Estimated by a model fitted to DFT

At the ML-estimated HSE06 level, interstitial N next to interstitial O in 3C-SiC [F-43m] shows an E_b (Fermi energy at the valence band edge, positive = bound) of 1.54 eV. At the ML-estimated HSE06 level, C(Ga)-Y(Ga) in cubic GaAs (remark: shallow levels aren't counted) shows a transition level ε(+/0) measured from the VBM of 1.22 eV. At the surrogate HSE06 level, V(Si)-Cᵢ in diamond cubic Si shows an E_b (neutral pair from neutral constituents, positive = bound) of 3.23 eV. According to ML-predicted HSE06, Zr(Si)-Crᵢ in α-quartz SiO₂ [P3₂21, no. 154] has an E_b ((Zr(Si)-Crᵢ)⁰ from Zr(Si)⁰ + Crᵢ⁰, positive = bound) of 0.64 eV. According to estimated HSE06, Mn(B)-Beᵢ in h-BN [P6₃/mmc, no. 194] has an E_b (Fermi energy at mid-gap, positive = bound) of 3.63 eV. At the ML-estimated HSE06 level, a vacancy of W next to interstitial Na in 2H-WSe2 [P63/mmc] shows an E_b (Fermi energy at the valence band edge, positive = bound) of 0.29 eV. According to ML-estimated HSE06, Ta on In's site next to Zr on In's site in bixbyite In2O3 [Ia-3] has an E_b ((Ta(In)-Zr(In))³⁺ from Ta(In)²⁺ + Zr(In)⁺, positive = bound) of -0.57 eV. According to ML-predicted HSE06, Mn(Mo)-V(Mo) in 2H-MoS₂ [P6₃/mmc, no. 194] has an E_b ((Mn(Mo)-V(Mo))⁻ from Mn(Mo)⁰ + V(Mo)⁻, positive = bound) of 0.84 eV.